Machine-learning estimates, not calculations

When AlB2-type YSi2(11-20) deposited on CoGe2(111) is calculated with ML-r2SCAN+rVV10, the ideal work of separation (W_sep) is 1.7 J m-2. When P63/mmc Mg(0001) on P4/nmm BaHCl(101) is calculated with ML-r2SCAN+rVV10 (remark: this method failed a lab check: work of separation), the ideal work of separation (W_sep) is 0.35 J m-2.